| Crystal | Space group | Theory | Shear modulus [GPa] |
|---|---|---|---|
| LaMg11Cd | C2/m | ML-DFT-PBEsol | 29.0 |